Machine-learning estimates, not calculations

estimated r2SCAN+rVV10 gives the hexagonal Co (101̄1)/orthorhombic CuSbS₂ (001) interface (remark: this method failed a lab check: work of separation) a work of separation per unit area of 2.35 J/m².
estimated r2SCAN+rVV10 gives the AlB2-type YSi₂ (101̄0)/rhombohedral Bi (0001) interface a work of separation per unit area of 0.59 J/m².
estimated r2SCAN+rVV10 gives the cubic YSe (100)/tetragonal ZrO₂ (001) interface (remark: this method failed a lab check: work of separation) a work of separation per unit area of 1.06 J/m².
estimated r2SCAN+rVV10 gives the AlB2-type YSi₂ (101̄0)/orthorhombic Cr₃C₂ (100) interface a work of separation per unit area of 3.82 J/m².
estimated r2SCAN+rVV10 gives the perovskite GdGaO₃ (001)/tetragonal Si₃Ge (112) [diamond structure (110)] interface a work of separation per unit area of 2.09 J/m².
estimated r2SCAN+rVV10 predicts that a Rh (001) coating on GaN (101̄0) (remark: this method failed its lab check) has an interface separation energy of 2.92 J/m².
estimated r2SCAN+rVV10 predicts that the hexagonal K₃Bi (101̄0)/hexagonal GaN (101̄0) interface has a work of separation per unit area of 1.02 J/m².
estimated r2SCAN+rVV10 gives the cubic BaF₂ (110)/c-BN (110) interface a work of separation per unit area of 0.82 J/m².
estimated r2SCAN+rVV10 gives the cubic Ar (100)/rhombohedral Ga₂O₃ (0001) interface a work of separation per unit area of 0.2 J/m².
estimated r2SCAN+rVV10 predicts that the tetragonal HfO₂ (001)/monoclinic HfS₃ (001) interface has a work of separation per unit area of 0.34 J/m².
estimated r2SCAN+rVV10 gives the orthorhombic Hf₃AlN (010)/cubic DyH₂ (111) interface a work of separation per unit area of 2.15 J/m².
estimated r2SCAN+rVV10 predicts that the CrB-type TaB (010)/pyrochlore Gd₂Ti₂O₇ (100) interface (remark: this method failed a lab check: work of separation) has a work of separation per unit area of 2.18 J/m².
estimated r2SCAN+rVV10 predicts that the cubic SrF₂ (111)/rhombohedral B (011̄2) interface has a work of separation per unit area of 1.24 J/m².
estimated r2SCAN+rVV10 predicts that Fm-3m NbN(100) on Immm V3B4(110) has a work of separation per unit area of 3.97 J/m².
estimated r2SCAN+rVV10 predicts that P63/mcm Ti5Si3(10-11) on I41/amd ScVO4(100) (remark: this method failed a lab check: work of separation) has a work of separation per unit area of 2.53 J/m².
estimated r2SCAN+rVV10 predicts that a TiN (001) coating on YVO₄ (100) (remark: this method failed a lab check: a work of adhesion's change between two substrates) has an interface separation energy of 1.16 J/m².
estimated r2SCAN+rVV10 predicts that the tetragonal MoSi₂ (101)/hexagonal WSe₂ (0001) interface (remark: this method failed a lab check: work of separation) has a work of separation per unit area of 0.43 J/m².
estimated r2SCAN+rVV10 gives the NiAs-type RhTe (101̄0)/tetragonal LaOBr (001) interface (remark: this method failed a lab check: work of separation) a work of separation per unit area of 0.18 J/m².
estimated r2SCAN+rVV10 gives the tetragonal Zr₃GeO₈ (001)/rhombohedral InF₃ (101̄4) interface a work of separation per unit area of 1.77 J/m².
estimated r2SCAN+rVV10 predicts that the hexagonal Ru (0001)/orthorhombic FeSe₂ (010) interface (remark: this method failed a lab check: work of separation) has a work of separation per unit area of 2.49 J/m².
estimated r2SCAN+rVV10 gives the L12 CuAu₃ (110)/orthorhombic LaScO₃ (100) interface (remark: this method failed a lab check: work of separation) a work of separation per unit area of 1.47 J/m².
estimated r2SCAN+rVV10 gives the cubic CoSi (100)/hexagonal BN (0001) interface (remark: this method failed a lab check: work of separation) a work of separation per unit area of 0.43 J/m².
estimated r2SCAN+rVV10 predicts that the orthorhombic SrRuO₃ (010)/ilmenite-type CaSnO₃ (101̄4) interface (remark: this method failed a lab check: work of separation) has a work of separation per unit area of 1.45 J/m².
estimated r2SCAN+rVV10 predicts that the B20 PdGa (110)/cubic Ca (110) interface has a work of separation per unit area of 2.51 J/m².
estimated r2SCAN+rVV10 gives P6/mmm NdGa2(0001) on P63mc CdSe(10-10) (remark: this method failed a lab check: work of separation) a work of separation per unit area of 1.7 J/m².
estimated r2SCAN+rVV10 gives the hexagonal Ho (0001)/cubic BaZrO₃ (100) interface (remark: this method failed a lab check: work of separation) a work of separation per unit area of 2.03 J/m².
estimated r2SCAN+rVV10 gives the bcc Mo (110)/orthorhombic ZnSiN₂ (120) interface (remark: this method failed a lab check: work of separation) a work of separation per unit area of 3.32 J/m².
estimated r2SCAN+rVV10 predicts that an Os (0001) coating on Bi₂O₃ (1̄01) (remark: this method failed a lab check: a work of adhesion's change between two substrates) has an interface separation energy of 1.55 J/m².
estimated r2SCAN+rVV10 predicts that the cubic AcH₂ (111)/hexagonal Tb (101̄0) interface has a work of separation per unit area of 1.43 J/m².
estimated r2SCAN+rVV10 gives the cubic HfRu (110)/β-YSF (101̄0) interface (remark: this method failed a lab check: work of separation) a work of separation per unit area of 1.44 J/m².
estimated r2SCAN+rVV10 gives the corundum-type Mg₄Nb₂O₉ (0001)/hexagonal AlN (101̄0) interface a work of separation per unit area of 1.97 J/m².
estimated r2SCAN+rVV10 gives the hexagonal LaZn₅ (101̄0)/trigonal MgAl₂C₂ (101̄1) interface (remark: this method failed a lab check: work of separation) a work of separation per unit area of 1.81 J/m².